Predictions of a model fitted to DFT for real and hypothetical materials (not first-principles results)

Q: What does ML-DFT-HSE06 give for Sb2TeS2 (space group No. 160)?
A: The ε_∞ is 19.6.

Q: What does ML-r2SCAN+U give for CaV2S6 (space group C2/c)?
A: The ε_∞ is 6.66.

Q: What does ML-DFT-r2SCAN give for ZrTeSe2 (space group No. 62)?
A: The ion-clamped dielectric constant (r²SCAN) is 12.1.

Task: estimate the ML-DFT-r2SCAN result for Ca3MgSiB3P11 (space group No. 4).
Answer: ion-clamped dielectric constant (r²SCAN) 9.1

Task: estimate the ML-DFT-HSE06 result for Cd3O2F2 (space group P21/c).
Answer: ε_∞ 3.59

Task: estimate the ML-r2SCAN and r2SCAN+rVV10 result for Hg2GeSe4 (space group No. 82).
Answer: ε_∞ 9.3

Q: What does ML-DFT-HSE06 give for Ba2Sr3Mn10O40 (space group R3)?
A: The ε_∞ is 3.56.

Q: What does ML-DFT-r2SCAN give for BaCuS2P3 (space group No. 11)?
A: The ε_∞ is 6.97.

Q: What does ML-DFT-r2SCAN give for chalcopyrite BeGeN2?
A: The ion-clamped dielectric constant (r²SCAN) is 4.99.

Q: What does ML-DFT-r2SCAN give for InF3 (space group P4/mbm)?
A: The ε_∞ is 2.13.

Task: estimate the ML-DFT-HSE06 result for SrNdGaO4 (space group No. 63).
Answer: ε_∞ 3.90

Task: estimate the ML-HSE06+D3 result for IrAsO3 (space group No. 62).
Answer: ε_∞ 6.36

Task: estimate the ML-DFT-HSE06 result for Pb2ZrTcO6 (space group No. 14).
Answer: ε_∞ 6.44

Task: estimate the ML-r2SCAN and HSE06 result for LaY2In3O9 (space group No. 185).
Answer: ε_∞ 3.87

Q: What does ML-DFT-HSE06 give for Sr2SiO3Cl2 (space group No. 87)?
A: The ε_∞ is 2.80.

Task: estimate the ML-DFT-HSE06 result for Zr2Be3FeNiO9 (space group P21/c).
Answer: ε_∞ 4.09